Neural-network predictions for known or invented materials

With ML-r²SCAN+rVV10, we obtain for the HfTe₂–1L MoSi₂N₄ interface an energy per unit area to separate the interface into unrelaxed slabs of 0.27 J/m².
Calculations on the In(101)–1L PdSe₂ interface with ML-r²SCAN+rVV10 with HSE06 band edges (remark: this method failed a lab check) yield an n-type barrier height of 0.61 eV.
Calculations on Sr3Ba on amorphous HfSiO4 with ML-DFT (r2SCAN) (remark: a learned potential made the glass; this method failed a lab check) yield a Φ_m,eff of 3.63 eV.
With ML-DFT (r2SCAN), we obtain for the ReRh/a-ZrO₂ interface (remark: a learned potential made the glass) a work per unit area to separate the interface without relaxation of 2.04 J/m².